# Approximate values from a learned model

## BiPSeO7 [Iba2, no. 45]
ML-r2SCAN+D4 results
static dielectric constant: 14.6

## ZnScGaO4 [R-3m, no. 166]
ML-r2SCAN meta-GGA results
shear modulus μ: 71 GPa

## Fe3Cr on top of a-ZrO2
ML-r2SCAN meta-GGA results
remark: a learned potential made the glass
unrelaxed work of adhesion: 2.59 J m-2

## AsPO5 (101) [C2221, no. 20]
ML-r2SCAN meta-GGA results
VBM depth below vacuum: 8.67 eV

## monolayer arsenene on ZrTe2
ML-r2SCAN+rVV10 results
rigid work of separation: 0.24 J m-2

## PuZr7 [Pbam]
ML-DFT (PBEsol) results
electrical resistivity at 300 K: 114 μΩ·cm

## amorphous HfLaZrAlOxNy (Hf:La:Zr:Al = 49:24:17:10, O:N = 58:42)
ML-r2SCAN meta-GGA results
remark: a learned potential made the glass
DC dielectric constant: 23.8

## Lu2Zn6Th2O6S7 [Amm2, no. 38], O-site vacancy
ML-DD-RSH-CAM results
remark: further charges may be stable
(0/−) thermodynamic transition level above the valence band edge: 3.75 eV

## La2YMgO5Cl [Pcca]
ML-r2SCAN+rVV10 results
shear modulus μ: 45.1 GPa

## MnNiSe2 [Pmc21, no. 26]
ML-r2SCAN+rVV10 results
formation energy per atom: -0.54 eV/atom

## N-doped Ir at 600 K
ML-r2SCAN meta-GGA results
Gibbs energy of GB segregation: -1.17 eV

## Sr9MnTe14H10O9 [P-1, no. 2]
ML-r2SCAN+rVV10 results
formation energy per atom: -1.55 eV/atom